Estimated by a model fitted to DFT

| compound | method | remark | work of separation [J/m2] |
|---|---|---|---|
| film of V3Sn(100) (Pm-3n) on Cu6Sn5(100) (C2/c) | ML-r2SCAN+rVV10 | - | 2.93 |
| film of gallium phosphate (0001) (P3121) on chromia(0001) (R-3c) | ML-r2SCAN+rVV10 | - | 3.01 |
| film of magnesium fluoride (110) (P42/mnm) on BaMg2P2(0001) (P-3m1) | ML-r2SCAN+rVV10 | - | 0.68 |
| film of SrHg(110) (Pm-3m) on VNi3(112) (I4/mmm) | ML-r2SCAN+rVV10 | - | 2.54 |
| film of mercuric fluoride (111) (Fm-3m) on potassium hexachloroplatinate (111) (Fm-3m) | ML-r2SCAN+rVV10 | - | 0.44 |
| film of beryllium telluride (100) (F-43m) on calcium hydride chloride (001) (P4/nmm) | ML-r2SCAN+rVV10 | - | 0.38 |
| film of thorium(111) (Fm-3m) on chromium tetraboride (001) (Pnnm) | ML-r2SCAN+rVV10 | - | 3.44 |
| iron(110)/silica(0001) (quartz type) interface | ML-r2SCAN+rVV10 | this method failed a lab check: a work of adhesion's change between two substrates | 0.37 |
| film of lanthanum dihydride (111) (Fm-3m) on copper gallium diselenide (101) (I-42d) | ML-r2SCAN+rVV10 | this method failed a lab check: work of separation | 1.67 |
| Fm-3m PaN(100) on Fm-3m TaC(100) | ML-r2SCAN+rVV10 | - | 2.11 |
| film of Ag3Sn(021) (Pmmn) on Hf5Te4(110) (I4/m) | ML-r2SCAN+rVV10 | - | 1.12 |
| film of molybdenum(110) (Im-3m) on ruthenium diarsenide (101) (Pnnm) | ML-r2SCAN+rVV10 | this method failed a lab check: work of separation | 3.87 |
| film of dicobalt silicide (001) (Pnma) on barium metasilicate (001) (P212121) | ML-r2SCAN+rVV10 | this method failed a lab check: work of separation | 1.04 |
| P-62m TaN(10-10) on Cmcm ScGe2(010) | ML-r2SCAN+rVV10 | - | 3.24 |
| titanium nitride (001)/rutile-structured tin dioxide (100) interface | ML-r2SCAN+rVV10 | this method failed a lab check: a work of adhesion's change between two substrates | 1.76 |
| film of TiPtSn(100) (F-43m) on strontium sulfide (100) (Fm-3m) | ML-r2SCAN+rVV10 | - | 1.1 |